| formula | symmetry | system | theory | remark | result |
|---|---|---|---|---|---|
| single-layer gallium(II) sulfide/copper(111) | - | - | ML-r²SCAN+rVV10 | - | Wad (unrelaxed) 0.61 J m-2 |
| Na2Li2HfCu2H5F9 | I4mm, tetragonal | - | ML-HSE | - | predicted VBM–CBM gap 3.47 eV |
| Rb2CaH4(001)/molybdenum trioxide (100) heterojunction | - | - | ML-r²SCAN+rVV10 with HSE06 band edges | - | valence band offset Ev(Rb2CaH4) − Ev(MoO3) 2.37 eV |
| crystalline Zr3TiN4 on amorphous Al2O3 | - | - | ML-r²SCAN | a learned potential made the glass; this method failed a lab check | effective work function 3.13 eV |
| Ba5OS4 | R-3m, rhombohedral | single Ba ↔ S site swap, charge: 0 | ML-r²SCAN | - | antisite pair formation energy (nearby sites) 7.40 eV |
| Li2Mo3Se4(1 -1 1) | P-1, triclinic | - | ML-r²SCAN | - | IP 4.62 eV |
| NaBiSiO5 | C2/c, monoclinic | - | ML-r²SCAN and HSE06 | - | clamped-ion dielectric permittivity ε(∞) 3.57 |
| Mo4Sb3Se2 | R-3m | - | ML-r²SCAN+D4 | - | shear modulus G 36.4 GPa |
| Ni4Be5Ge2 | P-3m1 | - | ML-r²SCAN | - | ρ(300 K) 13.0 μΩ-cm |
| TiSnO4 | I41md, tetragonal | Al dopant on a Ti site (Al_Ti) | ML-r²SCAN with HSE06 band edges | further charges may be stable | E(0/-) - E_VBM 0.60 eV |
| Cs8TlTi8Br23(0 1 0) | Cm, monoclinic | - | ML-r²SCAN+rVV10 | - | γ_surf 0.23 J m-2 |
| VPt3/H-terminated diamond(110) stack | - | - | ML-r²SCAN | - | interfacial energy 0.95 J m-2 |